Q: What does ML-r²SCAN give for Y$_{2}$Pd$_{3}$Sc$_{4}$ intermetallic (C2/m)?
A: The plasma frequency ω$_{p}$ is 2.27 eV.